The (02-21) surface plane of tricalcium dinitride (Ca3N2) [P-3m1, no. 164] (from the bulk band edges) was studied in ML-r2SCAN, where its ionization energy equals 2.52 eV.
TeO2(101) [P4_12_12] with a SrNb4O6(001) [P4/mmm] overlayer was studied in ML-r2SCAN+rVV10 with HSE06 band edges (remark: this method failed a lab check), where its n-type SBH equals 0.98 eV.
Within ML-r2SCAN, As2Li8Po [Immm, no. 71] (temperature: 300) is found to have an average LTC at 300 K excluding isotope scattering, from r2SCAN Boltzmann transport calculations of 1.95 W m⁻¹ K⁻¹.
glassy Ge0.67Te0.23As0.06S0.04 was studied in ML-r2SCAN (remark: a learned potential made the glass), where its zero-frequency dielectric constant equals 26.3.